Surrogate-model predictions for known or invented materials (not first-principles results):

According to ML-r2SCAN meta-GGA, a crystalline Al3MoC4/amorphous HfSiO4 stack, interfacial oxygen 4.5 nm⁻² (remark: a learned potential made the glass; this method failed a lab check) has a WF_eff of 4.07 eV.
At the ML-r2SCAN meta-GGA level, a Ta3Ti/amorphous ZrO2 stack (remark: a learned potential made the glass; this method failed a lab check) shows a WF_eff of 3.87 eV.
According to ML-r2SCAN meta-GGA, a largely disordered Ni3Sr/amorphous Al2O3 stack, interfacial oxygen 4.5 nm⁻² (remark: a learned potential made the glass; this method failed a lab check) has a WF_eff of 3.58 eV.
At the ML-r2SCAN meta-GGA level, a Pt3Ti/amorphous SiO2 stack (remark: a learned potential made the glass; this method failed a lab check) shows a WF_eff of 4.68 eV.
At the ML-r2SCAN meta-GGA level, a crystalline Ta3YN4/amorphous HfSiO4 stack, interfacial oxygen 2 nm⁻² (remark: a learned potential made the glass; this method failed a lab check) shows a WF_eff of 4.40 eV.
At the ML-r2SCAN meta-GGA level, a Nb3Lu/amorphous SiO2 stack (remark: a learned potential made the glass; this method failed a lab check) shows a WF_eff of 3.46 eV.
According to ML-r2SCAN meta-GGA, a MgSc3/amorphous HfO2 stack (remark: a learned potential made the glass; this method failed a lab check) has a WF_eff of 3.32 eV.
According to ML-r2SCAN meta-GGA, a crystalline Bi/amorphous ZrO2 stack, interfacial oxygen 4.5 nm⁻² (remark: a learned potential made the glass; this method failed a lab check) has a WF_eff of 4.79 eV.
At the ML-r2SCAN meta-GGA level, Re3Mo on amorphous HfO2 with 4.5 O/nm² between them (remark: a learned potential made the glass; this method failed a lab check) shows a WF_eff of 4.45 eV.
According to ML-r2SCAN meta-GGA, a MgMo/amorphous Al2O3 stack (remark: a learned potential made the glass; this method failed a lab check) has a WF_eff of 3.41 eV.
At the ML-r2SCAN meta-GGA level, an Au3Nb/amorphous Al2O3 stack, interfacial oxygen 4.5 nm⁻² (remark: a learned potential made the glass; this method failed a lab check) shows a WF_eff of 5.61 eV.
At the ML-r2SCAN meta-GGA level, a crystalline MoZrN2/amorphous HfO2 stack, interfacial oxygen 2 nm⁻² (remark: a learned potential made the glass; this method failed a lab check) shows a WF_eff of 4.33 eV.
At the ML-r2SCAN meta-GGA level, a largely disordered CaIr/amorphous ZrO2 stack (remark: a learned potential made the glass; this method failed a lab check) shows a WF_eff of 3.57 eV.
At the ML-r2SCAN meta-GGA level, a Ca3W/amorphous ZrO2 stack (remark: a learned potential made the glass; this method failed a lab check) shows a WF_eff of 3.54 eV.
At the ML-r2SCAN meta-GGA level, largely disordered Au3Al on amorphous ZrO2 with 2 O/nm² between them (remark: a learned potential made the glass; this method failed a lab check) shows a WF_eff of 4.57 eV.
At the ML-r2SCAN meta-GGA level, Os3Sr on amorphous SiO2 (remark: a learned potential made the glass; this method failed a lab check) shows a WF_eff of 2.99 eV.